Ti4VB6 (Cmmm) by ML-r²SCAN -> shear modulus of elasticity 223 GPa
Hf-Au-Al compound Hf2AuAl (P4/mmm), (111)-oriented surface by ML-r2SCAN+rVV10 -> surface energy γ 1.87 J/m2